{"compound": "amorphous SiO2/HfO2 with an oxide layer of 75% Sn and 25% Tb", "method": "ML-DFT-r2SCAN", "remark": "a learned potential made the glass; this method failed a lab check; the HfO2 is largely crystalline", "Vth change [V]": -0.108}
{"compound": "amorphous SiO2/HfO2 with a mixed-oxide dipole layer (75% Y, 25% Th)", "method": "ML-DFT-r2SCAN", "remark": "a learned potential made the glass; this method failed a lab check; the HfO2 is largely crystalline", "Vth change [V]": -0.380}
{"compound": "amorphous SiO2/HfO2 with a mixed-oxide dipole layer (75% Pb, 25% Ga)", "method": "ML-DFT-r2SCAN", "remark": "a learned potential made the glass; this method failed a lab check; the HfO2 is largely crystalline", "Vth change [V]": -0.769}
{"compound": "amorphous SiO2/HfO2 with a mixed-oxide dipole layer (75% B, 25% Cs)", "method": "ML-DFT-r2SCAN", "remark": "a learned potential made the glass; this method failed a lab check; the HfO2 is largely crystalline", "Vth change [V]": -0.968}
{"compound": "a-SiO2/a-HfO2 interface with PtO_x interlayer", "method": "ML-DFT-r2SCAN", "remark": "a learned potential made the glass; this method failed a lab check; the HfO2 is largely crystalline", "Vth change [V]": -0.382}
{"compound": "amorphous SiO2/HfO2 with a mixed-oxide dipole layer (75% Zr, 25% Tl)", "method": "ML-DFT-r2SCAN", "remark": "a learned potential made the glass; this method failed a lab check; the HfO2 is largely crystalline", "Vth change [V]": -0.354}
{"compound": "amorphous SiO2/HfO2 with a mixed-oxide dipole layer (75% Na, 25% Te)", "method": "ML-DFT-r2SCAN", "remark": "a learned potential made the glass; this method failed a lab check; the HfO2 is largely crystalline", "Vth change [V]": -1.372}
{"compound": "amorphous SiO2/HfO2 with a mixed-oxide dipole layer (75% Sc, 25% Te)", "method": "ML-DFT-r2SCAN", "remark": "a learned potential made the glass; this method failed a lab check; the HfO2 is largely crystalline", "Vth change [V]": -0.282}